Estimates for ideal, clean interfaces

- PdCu3 (110) [Pm-3m]/PtTe2 (0001) [P-3m1] junction: estimated r2SCAN+rVV10 work of separation 1.74 J/m²
- PtS (101) [P4_2/mmc]/CdP2 (010) [Pna2_1] junction: estimated r2SCAN+rVV10 work of separation 0.71 J/m²
- I4/m Ti5Se4(100) on F-43m LiZnN(110): estimated r2SCAN+rVV10 (remark: this method failed a lab check: work of separation) work of separation 1.2 J/m²
- Fm-3m LaTe(100) on Pm-3m NbRh3(111): estimated r2SCAN+rVV10 work of separation 2.61 J/m²
- SrS (100) [Fm-3m]/ZrO2 (100) [P4_2/nmc] junction: estimated r2SCAN+rVV10 work of separation 0.7 J/m²
- P63/mmc AlTi4N3(0001) on I4/mmm Y2BiO2(103): estimated r2SCAN+rVV10 work of separation 2.66 J/m²
- WTe2 (001) [Pmn2_1]/RbLuSe2 (0001) [R-3m] junction: estimated r2SCAN+rVV10 (remark: this method failed a lab check: work of separation) work of separation 0.31 J/m²
- P63/mcm Nb5N6(10-10) on I4/mcm Hf2Si(101): estimated r2SCAN+rVV10 work of separation 3.77 J/m²
- RuAl (110) [Pm-3m]/Sr4P2O (101) [I4/mmm] junction: estimated r2SCAN+rVV10 (remark: this method failed a lab check: work of separation) work of separation 1.58 J/m²
- R-3m RbTmS2(10-14) on F-43m GaAs(110): estimated r2SCAN+rVV10 work of separation 0.59 J/m²
- HfTe2 (0001) [P-3m1]/PrNbO4 (22-1) [C2/c] junction: estimated r2SCAN+rVV10 (remark: this method failed a lab check: work of separation) work of separation 0.42 J/m²
- P63/mmc Er(10-10) on Pm-3m SrTiO3(100): estimated r2SCAN+rVV10 (remark: this method failed a lab check: work of separation) work of separation 2.84 J/m²
- Ga (010) deposited on Cu2O (111): estimated r2SCAN+rVV10 (remark: this method failed a lab check: a work of adhesion's change between two substrates) work of separation 1.76 J/m²
- BaSnO3 (100) [Pm-3m]/KMgH3 (100) [Pm-3m] junction: estimated r2SCAN+rVV10 work of separation 1.12 J/m²
- CoSi2 (110) [Fm-3m]/HfS3 (001) [P2_1/m] junction: estimated r2SCAN+rVV10 (remark: this method failed a lab check: work of separation) work of separation 1.25 J/m²
- Cr3Si (110) [Pm-3n]/Ni3P (110) [I-4] junction: estimated r2SCAN+rVV10 work of separation 4.64 J/m²
- Cd (0001) deposited on B-terminated YB2 (0001): estimated r2SCAN+rVV10 (remark: this method has passed no lab check, and failed one on pairs that react) work of separation 2.15 J/m²
- K (100) [Im-3m]/CaGa2As2 (10-14) [R-3m] junction: estimated r2SCAN+rVV10 (remark: this method failed a lab check: work of separation) work of separation 0.59 J/m²
- Rh (110) [Fm-3m]/Ca3WO6 (010) [P2_1/c] junction: estimated r2SCAN+rVV10 (remark: this method failed a lab check: work of separation) work of separation 1.59 J/m²
- Pmmn Cu3Sn(100) on Fm-3m PbF2(111): estimated r2SCAN+rVV10 (remark: this method failed a lab check: work of separation) work of separation 0.47 J/m²
- TaB (010) [Cmcm]/LaSn3 (100) [Pm-3m] junction: estimated r2SCAN+rVV10 work of separation 3.46 J/m²
- Rh (111) deposited on MgTiO3 (0001): estimated r2SCAN+rVV10 (remark: this method failed a lab check: a work of adhesion's change between two substrates) work of separation 1.09 J/m²
- C2/m NbAs2(20-1) on P-3m1 PdTe2(0001): estimated r2SCAN+rVV10 work of separation 0.96 J/m²
- KF (100) [Fm-3m]/BiVO4 (010) [C2/c] junction: estimated r2SCAN+rVV10 work of separation 0.58 J/m²
- Fm-3m Rh2P(110) on Fm-3m Co(111): estimated r2SCAN+rVV10 work of separation 3.43 J/m²
- NbSe2 (0001) [P6_3/mmc]/InSb (111)B [F-43m] junction: estimated r2SCAN+rVV10 (remark: this method failed a lab check: work of separation) work of separation 0.5 J/m²
- HfB2 (0001) [P6/mmm]/PbF2 (111) [Fm-3m] junction: estimated r2SCAN+rVV10 (remark: this method failed a lab check: work of separation) work of separation 2.32 J/m²
- NbN (10-10) [P-6m2]/YZn (110) [Pm-3m] junction: estimated r2SCAN+rVV10 work of separation 2.93 J/m²
- P3112 V6C5(0001) on Pm-3m ErMg(100): estimated r2SCAN+rVV10 work of separation 3.83 J/m²
- Co (110) [Fm-3m]/Ag2BaSnSe4 (001) [I222] junction: estimated r2SCAN+rVV10 (remark: this method failed a lab check: work of separation) work of separation 1.96 J/m²
- PtSn (10-11) [P6_3/mmc]/Mo2N (001) [I4_1/amd] junction: estimated r2SCAN+rVV10 work of separation 2.78 J/m²
- NiSb (10-11) [P6_3/mmc]/HfRu (110) [Pm-3m] junction: estimated r2SCAN+rVV10 work of separation 3.12 J/m²